Q: What does ML-r²SCAN give for an amorphous SiO2–HfO2 dielectric stack incorporating a layer of Ce–Sn–O with cation fractions of 75% Ce and 25% Sn (remark: a learned potential made the glass; this method failed a lab check; the HfO2 is largely crystalline)?
A: The shift in threshold voltage is -0.416 V.

Q: What does ML-r²SCAN give for an amorphous SiO2–HfO2 dielectric stack incorporating a layer of Th–Lu–O with cation fractions of 75% Th and 25% Lu (remark: a learned potential made the glass; this method failed a lab check; the HfO2 is largely crystalline)?
A: The shift in threshold voltage is -0.329 V.

Task: estimate the ML-r²SCAN result for an amorphous SiO2–HfO2 dielectric stack incorporating a layer of Ba–Tm–O with cation fractions of 50% Ba and 50% Tm (remark: a learned potential made the glass; this method failed a lab check; the HfO2 is largely crystalline).
Answer: shift in threshold voltage -0.888 V

Q: What does ML-r²SCAN give for an amorphous SiO2–HfO2 dielectric stack incorporating a layer of Nb–W–O with cation fractions of 50% Nb and 50% W (remark: a learned potential made the glass; this method failed a lab check; the HfO2 is largely crystalline)?
A: The shift in threshold voltage is -0.215 V.

Q: What does ML-r²SCAN give for an amorphous SiO2–HfO2 dielectric stack incorporating a layer of Sm–Dy–O with cation fractions of 75% Sm and 25% Dy (remark: a learned potential made the glass; this method failed a lab check; the HfO2 is largely crystalline)?
A: The shift in threshold voltage is -0.474 V.

Q: What does ML-r²SCAN give for an amorphous SiO2–HfO2 dielectric stack incorporating a layer of Cs–Hg–O with cation fractions of 50% Cs and 50% Hg (remark: a learned potential made the glass; this method failed a lab check; the HfO2 is largely crystalline)?
A: The shift in threshold voltage is -1.664 V.

Task: estimate the ML-r²SCAN result for amorphous SiO2/HfO2 with a dipole layer of P oxide (3.6×10¹⁴ cations/cm²) (remark: a learned potential made the glass; this method failed a lab check; the HfO2 is largely crystalline).
Answer: shift in threshold voltage -0.478 V

Task: estimate the ML-r²SCAN result for an amorphous SiO2–HfO2 dielectric stack incorporating a layer of Al–Gd–O with cation fractions of 50% Al and 50% Gd (remark: a learned potential made the glass; this method failed a lab check; the HfO2 is largely crystalline).
Answer: shift in threshold voltage -0.207 V